Calculated results with some random noise added

| crystal | space group | system | theory | binding energy (positive if they attract) (N_O(-1) + Cu_i(+2) → N_O–Cu_i(+1)) [eV] |
|---|---|---|---|---|
| monoclinic hafnium(IV) oxide | P2₁/c | N-on-O substitution next to a Cu interstitial | approximate HSE06 | 0.72 |